Estimated by a model fitted to DFT

| formula | symmetry | case | method | remark | result |
|---|---|---|---|---|---|
| 4H-SiC | - | Ga on Si's site next to Sb on C's site | ML-predicted HSE06 | - | complex binding energy for total charge +1 1.04 eV |
| α-Al2O3 | - | complex of substitutional strontium on the aluminum sublattice and a Zr_Al substitution | surrogate HSE06 | - | binding energy of the pair in charge state +2 0.15 eV |
| β-Ga2O3 | C2/m | nearest-neighbor pair of a Ni_i interstitial and Hf substituting for Ga | estimated HSE06 | - | binding energy associated with Hf_Ga(+1) + Ni_i(0) → Hf_Ga–Ni_i(+1) 0.05 eV |
| monoclinic HfO2 | P21/c | first-neighbour pair formed by Y at a site normally held by Hf and interstitial Na | ML-estimated HSE06 | shallow levels aren't counted | transition level above valence band (-1/-2) 5.66 eV |
| h-BN | P63/mmc | single N vacancy with Mg substituting for B as its nearest neighbour | ML-HSE06 | - | binding energy (positive if they attract) (between neutral defects) 6 eV |
| alpha-quartz SiO2 | P3221 | Be in place of one Si atom next to Zn at a Si site | surrogate HSE06 | shallow levels aren't counted | ε(-2/-3) referenced to the valence band edge 4.37 eV |
| Si | Fd-3m | interstitial C diffusion, diamond-cubic, charge -2 | ML-r2SCAN | - | migration energy 0.67 eV |
| Hf0.5Zr0.5O2 in hafnia's polar orthorhombic form, with Hf and Zr in alternate (001) planes | - | W_Hf-Mn_i pair | ML-HSE06 | shallow levels aren't counted | transition level for -1/-2 relative to the VBM 4.73 eV |